Estimates, from a fitted model

# ML-estimated work function [eV]; ML-estimated Debye temperature θ_D [K]; ML-estimated heat of formation [eV/atom]; ML-estimated total thermal conductivity [W/(m K)]
SnAs2S6 = 5.13 209 -0.25 2.24
Sr3S4 = 3.75 287 -2.05 1.68
cubic Ce0.15Sr0.85B6 (#221) = 2.73 780 -0.46 16.8
Ca3CoSnRh2O5 = 3.26 338 -2.06 3.64
B2Pb2Se5 = 4.72 164 -0.35 0.87
Sr2GeWO6 = 3.62 426 -2.63 3.25
ZnNd2Te4 = 4.75 187 -1.35 0.99
Zn8F3O10 = 5.66 433 -1.53 3.99
VSbSe4 = 5.05 176 -0.45 1.01
BaMn2Cd9P8 = 4.32 242 -0.40 1.74
Al3CuAu = 4.61 345 -0.31 59
La3PrIn3Ag6 = 3.45 185 -0.42 9.4
F = 6.54 157 -0.22 2.33
La0.31Sr0.69B6 = 2.53 826 -0.45 25.7
Mo0.7Ta0.3 = 4.38 385 -0.13 112
cubic La0.1Ca0.9B6 (#221) = 2.85 829 -0.45 21.1
Cd2H3Br = 4.58 178 -0.18 1.42
Eu0.6Ca0.4 = 2.57 141 -0.12 5.9
ErLuRu = 2.96 199 -0.45 26.0
tetragonal TiMnSF (#129) = 4.10 397 -1.86 4.52
Cs5As2PdCl15 = 5.32 142 -1.47 0.52
monoclinic AgO4C2S2N3 (#14) = 5.46 202 -0.19 1.39
LiTl2MoF6 = 4.38 231 -2.43 1.05
cubic PdSi2 (#225) = 4.73 307 -0.30 29.6
La0.26Ca0.74B6 = 2.61 874 -0.44 20.1
Yb0.98Ho0.02 = 2.60 115 -0.04 1.42
KRb2TeAuBr10 = 5.41 110 -1.04 0.414
B2Se3 = 4.96 204 -0.23 8.7
Si0.026Ge0.966Al0.0048Sn0.0032 = 4.80 358 -0.01 12.1
SrGe4 = 3.84 267 -0.30 9.3
La0.33Sr0.67B6 = 2.56 831 -0.46 28.0
Ca3MoPd3O9 = 4.62 374 -2.06 2.80